# Properties predicted by machine learning for materials that may not exist

Crystal & Space group & Functional & Birefringence at long wavelengths \\
\hline
K2(SbF6)F2 & C2/m, no. 12 & ML-r²SCAN shifted to the HSE06 gap & 0.100 \\